A fitted model's guesses for possibly hypothetical materials (not first-principles results)

[ML-r2SCAN] LiMgF₄ (space group Cmcm): highest plasma frequency = 1.86 eV
[ML-r2SCAN] Ga₃Er₂Ge₄ (space group Cmce): highest plasma frequency = 4.77 eV
[ML-r2SCAN] Yb2SbPb2Au (space group P4mm): highest plasma frequency = 3.13 eV
[ML-r2SCAN] Nb3BSb (space group Cmcm): highest plasma frequency = 3.76 eV
[ML-r2SCAN] Ir₉TaSc₂ (space group P4/mmm): highest plasma frequency = 5.62 eV
[ML-r2SCAN+rVV10] ZnGeTe₄ (space group P2/c): highest plasma frequency = 2.04 eV
[ML-r2SCAN] Au₆Cu₃Mg₂₄K (space group I4mm): highest plasma frequency = 5.30 eV
[ML-r2SCAN] CoPt₂Sb (space group I4/mmm): highest plasma frequency = 4.99 eV
[ML-r2SCAN] Fe₂GdGe₂ (space group I4/mmm): highest plasma frequency = 4.23 eV
[ML-r2SCAN] ZnAl₅Rh₆ (space group P6̄m2): highest plasma frequency = 4.74 eV
[ML-r2SCAN] Co₃Cu₂Lu₃ (space group P6̄2m): highest plasma frequency = 2.97 eV
[ML-r2SCAN] Pt₁₄Pd₄Co₉Mn₅ (space group Pmmm): highest plasma frequency = 4.84 eV
[ML-r2SCAN] ordered Ba₂.₂₅Ca₀.₇₅Ir (space group Cm): highest plasma frequency = 1.54 eV
[ML-r2SCAN] PtPd₂Hf₃ (space group P2₁/m): highest plasma frequency = 3.04 eV
[ML-r2SCAN] Pt₂Mg₃P₃ (space group P6̄2m): highest plasma frequency = 4.82 eV
[ML-r2SCAN] RhPd₃Ga₂Tb₁₂ (space group Immm): highest plasma frequency = 1.86 eV
[ML-r2SCAN] Er₂Si₃ (space group P3̄m1): highest plasma frequency = 4.31 eV
[ML-r2SCAN] GaCu₂RhSr (space group Imm2): highest plasma frequency = 5.34 eV
[ML-r2SCAN] ZrTa₄P₄ (space group I4/m): highest plasma frequency = 3.60 eV
[ML-r2SCAN] LiNi5Ga6 (space group Immm): highest plasma frequency = 6.35 eV
[ML-r2SCAN] Co₄Zr₅ (space group C2/m): highest plasma frequency = 2.95 eV
[ML-r2SCAN] AgZr₄In (space group P4/mmm): highest plasma frequency = 3.79 eV
[ML-r2SCAN] Ca2ScRu (space group Imm2): highest plasma frequency = 3.79 eV
[ML-r2SCAN] BaCoGe (space group P4/nmm): highest plasma frequency = 2.74 eV
[ML-r2SCAN] InIrMg (space group P6̄2m): highest plasma frequency = 5.10 eV
[ML-r2SCAN] Mn₃Sc₂Si₅ (space group Cm): highest plasma frequency = 1.92 eV
[ML-r2SCAN] GaZnNiRu (space group Pmmm): highest plasma frequency = 5.52 eV
[ML-r2SCAN] Au₃Rh₁₅Pt₂Nb₁₀ (space group Immm): highest plasma frequency = 3.36 eV
[ML-r2SCAN] Rh₉TiTa₂Mg₃La₆ (space group Immm): highest plasma frequency = 3.06 eV
[ML-r2SCAN] Al₃AgIrNiZr₃ (space group P6̄): highest plasma frequency = 4.79 eV
[ML-r2SCAN] GaIrW (space group Pnma): highest plasma frequency = 3.82 eV
[ML-r2SCAN] Eu2MgTcO6 (space group P21/c): highest plasma frequency = 0.75 eV